Surrogate-model predictions

At the estimated r²SCAN+rVV10 level, a film of cubic bismuth stannate (110) on tetragonal copper aluminum disulfide (110) shows a work per unit area to separate the interface into two free surfaces of 0.9 J m-2.
At the estimated r²SCAN+rVV10 level, a film of hexagonal chromium aluminum carbide (0001) on cubic Cu₃Au(111) shows a work per unit area to separate the interface into two free surfaces of 3.9 J m-2.
At the estimated r²SCAN+rVV10 level, a film of cubic TaIr₃(110) on orthorhombic Bi₂MoO₆(120) (remark: this method failed a lab check: work of separation) shows a work per unit area to separate the interface into two free surfaces of 2 J m-2.
According to estimated r²SCAN+rVV10, a film of cubic YRh₂(111) on cubic radium(110) has a work per unit area to separate the interface into two free surfaces of 1.7 J m-2.
According to estimated r²SCAN+rVV10, the titanium nitride (110)–Pt₃Sn(111) interface (remark: this method has passed no lab check, and failed one on pairs that react) has a reversible work per unit area to separate the interface into two free surfaces of 3.2 J m-2.
At the estimated r²SCAN+rVV10 level, a film of cubic chromium(100) on cubic nickel(100) shows a work per unit area to separate the interface into two free surfaces of 4.1 J m-2.
At the estimated r²SCAN+rVV10 level, a film of cubic yttrium monoselenide (100) on cubic lithium fluoride (100) (remark: this method failed a lab check: work of separation) shows a work per unit area to separate the interface into two free surfaces of 0.4 J m-2.
At the estimated r²SCAN+rVV10 level, a film of cubic boron nitride (110) on tetragonal copper zinc germanium sulfide (110) shows a work per unit area to separate the interface into two free surfaces of 0.7 J m-2.